# Surrogate-model predictions for materials that may not exist (not simulated directly)

We ran ML-DFT-r2SCAN on titanium manganese silicide (TiMnSi2) (space group No. 12) and found that its largest atomic magnetic moment is 2.0 Bohr magnetons.
We ran ML-r2SCAN+rVV10 on Y31MoAsTe7Se24 (space group No. 8) and found that its largest atomic magnetic moment is 1.1 Bohr magnetons.
When Cr2CoSiO5 (space group No. 12) is calculated with ML-r2SCANh, the largest atomic magnetic moment is 3.0 Bohr magnetons.
We ran ML-DFT-r2SCAN on the Ni-Ba compound NiBa (space group No. 221) and found that its largest atomic magnetic moment is 0.4 Bohr magnetons.
When Cu3Sb4H4Pt9 (space group P2/m) is calculated with ML-DFT-r2SCAN, the largest atomic magnetic moment is 0.19 Bohr magnetons.
We ran ML-DFT-r2SCAN on Mn6GaCo8GePd (space group No. 82) and found that its largest atomic magnetic moment is 3.4 Bohr magnetons.
We ran ML-r2SCAN+U+rVV10 on iron hafnium fluoride (FeHfF7) (space group No. 127) and found that its largest atomic magnetic moment is 4 Bohr magnetons.
We ran ML-r2SCAN+U on neptunium scandium chromium oxide (NpScCr2O8) (space group No. 22) and found that its largest atomic magnetic moment is 1.9 Bohr magnetons.
We ran ML-DFT-HSE06 on Eu2ScCr6N9 (space group R-3) and found that its largest atomic magnetic moment is 7 Bohr magnetons.
We ran ML-DFT-r2SCAN on the Mn-Rh-Ga compound MnRh4Ga3 (space group No. 47) and found that its largest atomic magnetic moment is 4 Bohr magnetons.
When zirconium manganese molybdenum oxide (Zr7MnMo8O32) (space group No. 86) is calculated with ML-r2SCAN+U, the largest atomic magnetic moment is 4 Bohr magnetons.
When Nd2Mo2CO11 (space group No. 11) is calculated with ML-r2SCAN+rVV10 (remark: 4f moments left out), the largest atomic magnetic moment is 0.5 Bohr magnetons.